Calculated results with some random noise added

With approximate HSE06, we obtain for Hf_Ge with a neighbouring V_Ge with charge -4 in GeO2 (P42/mnm) (rutile) a migration barrier (along [1 1 0]) of 2.97 eV.
Calculations on interstitial N atoms [+1] in germanium with approximate HSE06 (remark: The final single points moved r2SCAN's barrier by -0.13 eV, so it depends on the k-points, or on which electronic state a run finds) yield a rate-limiting migration barrier (in all three dimensions) of 0.86 eV.